Surrogate-model predictions

Within surrogate r2SCAN+rVV10, Pm-3m TbHg(110) on Pm-3m VRh3(100) is found to have an interfacial work of separation of 3.58 J/m^2.
ZrSi2-type HfGe2(021) deposited on cubic HoTl(110) was studied in surrogate r2SCAN+rVV10, where its interfacial work of separation equals 2.01 J/m^2.
Within surrogate r2SCAN+rVV10, cubic Ca(110) deposited on B2 HoMg(100) is found to have an interfacial work of separation of 1.45 J/m^2.
AlB2-type ThNi2(0001) deposited on hexagonal InN(0001)A was studied in surrogate r2SCAN+rVV10 (remark: this method failed a lab check: work of separation), where its interfacial work of separation equals 3.34 J/m^2.